Crystal & Symmetry & Method & Mean electron mass [electron masses] \\
\hline
AgBS2O8 & P4/ncc & ML-DFT (r2SCAN) & 0.6 \\
trigonal K₃Sc(AsO₄)₂ & P3̄ & ML-DFT (r2SCAN) & 0.6 \\